- CuZn/CdZnTe<sub>2</sub> (110) metal-semiconductor junction: ML-r2SCAN with HSE06 band edges (remark: this method failed a lab check) n-type SBH 0.60 eV
- ZrVSi/3C-SiC (001) metal-semiconductor junction: ML-r2SCAN with HSE06 band edges (remark: this method failed a lab check) n-type SBH 0.39 eV
- Er<sub>2</sub>Pt/gallium arsenide (001) metal-semiconductor junction: ML-r2SCAN with HSE06 band edges (remark: this method failed a lab check; 4f levels left out) n-type SBH 0.24 eV
- V5Si3 on c-BN(001): ML-r2SCAN with HSE06 band edges (remark: this method failed a lab check) n-type SBH 3.08 eV
- TaPt2 on F-terminated diamond(110): ML-r2SCAN with HSE06 band edges (remark: this method failed a lab check) n-type SBH 0.80 eV
- dysprosium/c-BN (001) metal-semiconductor junction: ML-r2SCAN with HSE06 band edges (remark: this method failed a lab check; 4f levels left out) n-type SBH 3.46 eV
- gallium/SiGe (110) metal-semiconductor junction: ML-r2SCAN with HSE06 band edges (remark: this method failed a lab check) n-type SBH 0.89 eV
- V<sub>3</sub>Pt/H-terminated diamond (001) metal-semiconductor junction: ML-r2SCAN with HSE06 band edges (remark: this method failed a lab check) n-type SBH 4.62 eV
- ZrNi<sub>2</sub>Ga/CdZnTe<sub>2</sub> (110) metal-semiconductor junction: ML-r2SCAN with HSE06 band edges (remark: this method failed a lab check) n-type SBH 0.37 eV
- TaRh3 on Si(111): ML-r2SCAN with HSE06 band edges (remark: this method failed a lab check) n-type SBH 0.64 eV
- CaSi on ZnO(0001): ML-r2SCAN with HSE06 band edges (remark: this method failed a lab check) n-type SBH -0.77 eV
- lutetium monosilicide/AlGaN<sub>2</sub> (000-1) metal-semiconductor junction: ML-r2SCAN with HSE06 band edges (remark: this method failed a lab check) n-type SBH 1.75 eV
- HfGa<sub>2</sub>/diamond (001) metal-semiconductor junction: ML-r2SCAN with HSE06 band edges (remark: this method failed a lab check) n-type SBH 3.91 eV
- BaSi on Ge(001): ML-r2SCAN with HSE06 band edges (remark: this method failed a lab check) n-type SBH 0.47 eV
- Nb<sub>2</sub>Se<sub>3</sub>/O-terminated diamond (110) metal-semiconductor junction: ML-r2SCAN with HSE06 band edges (remark: this method failed a lab check) n-type SBH 3.20 eV
- Ni<sub>2</sub>In/diamond (111) metal-semiconductor junction: ML-r2SCAN with HSE06 band edges (remark: this method failed a lab check) n-type SBH 4.09 eV